# Estimates from a network trained on simulations (not calculations)

[an ML model of the study of a defect (r²SCAN+rVV10, against HSE06's band edges)] BaNb2O6 (Pmc21), interstitial Ag (remark: further charges may be stable): defect formation energy at mid-gap under the most favorable growth conditions = 1.67 eV
[ML-r²SCAN+rVV10 with HSE06 band edges] SnAs₄S₈ (F-43m), sulfur-on-tin antisite defect (S(Sn)), in the growth regime where the defect forms most readily (remark: further charges may be stable): formation energy for EF in the middle of the band gap = 1.00 eV